{"compound": "Sr3YIn10Pt7", "space_group": "P-4m2", "method": "ML-r2SCAN meta-GGA", "sunlight absorbed by an opaque piece [%]": 35.5}
{"compound": "Al4SiTe4", "space_group": "I-4", "system": "point defect V_Te⁰", "method": "ML-r2SCAN+rVV10", "change of the net moment by a vacancy [μB]": -0.001}
{"compound": "FrNp3CrCu2BrO13", "space_group": "Pbcm", "method": "ML-r2SCAN+U", "vibrational free energy (200 K) [meV/atom]": 41.6}
{"compound": "B4AsP3", "space_group": "I-42m", "method": "ML-r2SCAN meta-GGA", "largest longitudinal e [C/m²]": 0.25}
{"compound": "K2YYbSn2", "space_group": "P-4m2", "method": "ML-r2SCAN+rVV10 shifted to the HSE06 gap", "refractive index at 589 nm (across c)": 3.20}
{"compound": "CrCo2Ru6Rh3", "space_group": "P-1", "method": "ML-r2SCAN meta-GGA", "interband ε2 (0.75 eV)": 121}
{"compound": "Ra3Hf3O6(BO3)2", "space_group": "P-62m", "method": "ML-r2SCAN meta-GGA", "electron mass (in the ab plane) [m_e]": 0.83}
{"compound": "Al5Cu7", "space_group": "Cmmm", "method": "ML-r2SCAN meta-GGA", "Poisson ratio": 0.320}